formula	symmetry	case	method	remark	result
CaZnLu(OH)S₃	P3̄m1	-	ML-HSEsol	-	heat of formation -1.88 eV per atom
RaCaSiO4	P21/m	-	ML-r2SCAN meta-GGA	-	hole effective mass 3.6 m_0
La2PtCuAs2O2	P-4m2	-	ML-r2SCAN meta-GGA	-	free-carrier plasma frequency 3.59 eV
CsOsF₆	R3̄m	(011̄2) surface plane	ML-r2SCAN meta-GGA	-	surface energy 0.09 J/m²
LiMgIn3P4	I222	-	ML-r2SCAN+rVV10	-	shear modulus of elasticity 30.9 GPa
Ni₃Ti₂O₅F₄	I4/mmm	(100) surface plane, from the bulk band edges	ML-HSE06 hybrid DFT	-	ionization potential (IP) 7.82 eV
Pm-3m TmIn3(100) on Pm-3m BaSnO3(100), fit 2	-	-	ML-r2SCAN+rVV10	this method failed a lab check	work of separation per unit area 2.73 J/m²
CsN₃O₄	Pca2₁	-	ML-r2SCAN meta-GGA	-	r2SCAN high-frequency relative permittivity 2.35
a-Ge₁₄Sb₃Se₈₃ (at.%)	-	-	an ML model of a learned potential	-	density (d) 4.11 g/cm^3
amorphous Ta50Bi31Ir19 oxide	-	-	ML-r2SCAN+rVV10	a learned potential made the glass	mass per unit volume 8.18 g/cm^3
La₃Sc₂Sb₃S₁₂	R3̄	-	ML-HSE06 hybrid DFT	-	estimated energy band gap 2.25 eV
LaAl	C2/m	(201̄) surface plane	ML-r2SCAN+rVV10	-	surface energy 0.96 J/m²
ordered GeTe₀.₂₅S₀.₇₅	P3m1	-	ML-r2SCAN+rVV10	-	bulk modulus 30.7 GPa
ZnHfTiO₅	Pmma	-	ML-r2SCAN meta-GGA	-	static ε_r 23.8
GaNbF₆	R3̄	-	ML-r2SCAN meta-GGA	-	hole effective mass 1.47 m_0
NbHSeO	R3m	-	ML-r2SCAN+rVV10	-	hole effective mass 0.90 m_0
InAs₁₋ₓPₓ (x = 0.9375)/InₓAl₁₋ₓAs (x = 0.0625) heterostructure, strained to In₀.₈₁₂₅Ga₀.₁₈₇₅As₀.₃₁₂₅P₀.₆₈₇₅ (110)	-	-	ML-HSE06+SOC	this method failed a lab check	electron barrier from InAs₀.₀₆₂₅P₀.₉₃₇₅ into In₀.₀₆₂₅Al₀.₉₃₇₅As 0.51 eV
Na7Lu6Sn2WN13	P-1	-	ML-HSE06 hybrid DFT	-	estimated energy band gap 2.46 eV
Sn₂O(TeO₃)	P2₁3	temperature: 300	ML-r2SCAN meta-GGA	-	mean κ_lat at 300 K with no phonon–isotope scattering (r2SCAN phonon BTE) 1.05 W/(m K)
Fd-3m Lu2Ti2O7(100) on P63/mmc PdTe(10-10)	-	-	ML-r2SCAN+rVV10	this method failed a lab check	work of separation per unit area 0.64 J/m²
NiIrCl5	P-1	-	ML-r2SCAN+U+rVV10	-	hole effective mass 3.03 m_0
Ga	P6/mmm	dilute-limit As incorporation	ML-r2SCAN meta-GGA	-	solution energy referenced to the solute's elemental chemical potential 0.42 eV
TcIn	P4/nmm	pair of Tc_In and In_Tc antisite defects, charge: 0	ML-r2SCAN meta-GGA	-	site-exchange energy for two neighboring atoms 2.26 eV
Zn₂Be₃Si₅N₁₀	Pc	-	ML-DD-r2SCANH with spin-orbit coupling	-	estimated energy band gap 6.85 eV